# Output of a DFT surrogate for materials that may not exist (not simulated directly)

Formula & Space group & Theory & Formation energy [eV/atom] \\
\hline
Ca$_{2}$Sc$_{2}$CBi$_{2}$ & I4/mmm, no. 139 & ML-r2SCAN+rVV10 & -0.95 \\